Surrogate-model predictions

[ML-r²SCAN+rVV10] Sc5Si3 (0001)/Nb (110) interface: work of separation = 3.4 J/m²
[ML-r²SCAN+rVV10] Zr3GeO8 (001)/Ba2HfS4 (001) interface: work of separation = 0.8 J/m²
[ML-r²SCAN+rVV10] Cr3C2 (001)/CoF2 (100) interface (remark: this method failed a lab check: work of separation): work of separation = 1.7 J/m²
[ML-r²SCAN+rVV10] CoAl (110)/NiO (100) interface (remark: this method failed a lab check: work of separation): work of separation = 1.3 J/m²
[ML-r²SCAN+rVV10] ThNi2 (10-10)/YCuS2 (101) interface (remark: this method failed a lab check: work of separation): work of separation = 2.4 J/m²
[ML-r²SCAN+rVV10] TaS2 (0001)/Na3As (0001) interface (remark: this method failed a lab check: work of separation): work of separation = 0.9 J/m²
[ML-r²SCAN+rVV10] SiTe2 (0001)/SnSb2Te4 (0001) interface (remark: this method failed a lab check: work of separation): work of separation = 0.2 J/m²
[ML-r²SCAN+rVV10] RhF3 (01-12)/MgV2O6 (001) interface: work of separation = 0.8 J/m²
[ML-r²SCAN+rVV10] R-3m Bi(0001) on P-3m1 CaMg2Sb2(0001) (remark: this method failed a lab check: work of separation): work of separation = 0.6 J/m²
[ML-r²SCAN+rVV10] HoN (100)/RhF3 (10-14) interface: work of separation = 2.8 J/m²
[ML-r²SCAN+rVV10] MoP2 (111)/MoSi2 (110) interface: work of separation = 3 J/m²
[ML-r²SCAN+rVV10] Ni(001) on Nb2C(01−11) (anti-CdI2 structure) (remark: this method has passed no lab check, and failed one on pairs that react): work of separation = 4.2 J/m²
[ML-r²SCAN+rVV10] R-3 MgTiO3(01-12) on R-3 ZnSnF6(01-12): work of separation = 1.2 J/m²
[ML-r²SCAN+rVV10] AlTi4N3 (0001)/Ti3AlN (110) interface: work of separation = 4 J/m²
[ML-r²SCAN+rVV10] NaInSe2 (10-11)/GaGeTe (0001) interface: work of separation = 0.2 J/m²
[ML-r²SCAN+rVV10] P21/c MoO2(100) on I4/mcm W5Si3(101): work of separation = 2.4 J/m²